Calculated results with some random noise added

{"formula": "HfO2", "sg": "Pca21, orthorhombic", "case": "pair made of a Mg atom occupying a Hf lattice site and H at an interstitial site (Mg_Hf–H_i)", "xc": "approximate HSE06", "remark": "the host may rearrange around Mg_Hf–H_i(+1); the host may rearrange around Mg_Hf(0)", "E_bind for (Mg_Hf-H_i)^+1 formed from Mg_Hf^0 + H_i^+1 (> 0 is attractive) [eV]": 0.81}
{"formula": "diamond cubic Si", "case": "pair made of a substitutional Pt dopant and O at an interstitial site (Pt_Si–O_i)", "xc": "approximate HSE06", "E_bind for (Pt_Si-O_i)^-1 formed from Pt_Si^-1 + O_i^0 (> 0 is attractive) [eV]": 0.58}
{"formula": "monoclinic ZrO2", "sg": "P21/c", "case": "Ca on Zr's site next to Y on Zr's site", "xc": "approximate HSE06", "remark": "the host may rearrange around Ca_Zr–Y_Zr(0); the host may rearrange around Ca_Zr(0)", "E_bind for neutral defects (> 0 is attractive) [eV]": 0.63}